Surrogate-model predictions

Ni2In3(01-11) [P-3m1] deposited on Nb3Ge(110) [Pm-3n]
functional: ML-estimated r²SCAN+rVV10
work of separation: 3.26 J/m²

Ni(111) [Fm-3m] deposited on CuGaS2(110) [I-42d]
functional: ML-estimated r²SCAN+rVV10
remark: this method failed a lab check: work of separation
work of separation: 1.93 J/m²